# Estimates from a network trained on simulations for possibly hypothetical materials

* KNbSeO(11-20) surface [P63mc, No. 186]: ML-r²SCAN+rVV10 VBM depth below vacuum 2.74 eV
* MnPd6Au5(131) surface [Cmmm, No. 65]: ML-DFT (r2SCAN) work function φ 5.05 eV